Calculated results with some random noise added

With approximate HSE06, we obtain for a Mg–Sc defect pair (MgHf–ScHf) in hafnium dioxide (Pca2$_1$, No. 29) (remark: the host may rearrange around Mg_Hf(0)) a binding energy ($\mathrm{Mg_{Hf}}^{×}$ + $\mathrm{Sc_{Hf}}$′ ⇌ ($\mathrm{Mg_{Hf}}$–$\mathrm{Sc_{Hf}}$)′, > 0 is attractive) of 0.82 eV.

Calculations on Si on C's site next to a vacancy of C in 4H-SiC (P63mc) with approximate HSE06 (remark: Si_C–v_C can rearrange into a lower defect) yield a binding energy (Fermi energy at the valence band edge, > 0 is attractive) of 0.54 eV.